* LiCu(IO3)3 in P-1, No. 2: ML-HSE06 optical dielectric constant 3.65
* NaYMgBN3 in P3m1, No. 156: ML-r²SCAN r2SCAN-calculated ε_inf 4.28
* K2Ni3Hg2TeF11 in R32, No. 155: ML-HSE06 optical dielectric constant 2.89
* Sn2MoO4 in Pbam: ML-r²SCAN optical dielectric constant 7.22
* Li2Ga2SnS6 in Fdd2, No. 43: ML-r²SCAN r2SCAN-calculated ε_inf 4.77
* Am2W3O12 in Ia-3d, No. 230: ML-r2SCAN0 optical dielectric constant 2.97
* h-MnScO3: ML-r2SCAN+U and HSE06 optical dielectric constant 4.73
* Mg4BeZn3Te6Se2 in Pm, No. 6: ML-r²SCAN optical dielectric constant 5.86
* CsBaMn2Bi2SbO12 in C2/c, No. 15: ML-r²SCAN r2SCAN-calculated ε_inf 4.52
* MnSeO3 in Pnma, No. 62: ML-HSE06 optical dielectric constant 3.83
* CsRbAu2Se2 in Amm2: ML-HSE06 optical dielectric constant 4.42
* CaAl2GeO6 in Pm, No. 6: ML-HSE06 optical dielectric constant 3.15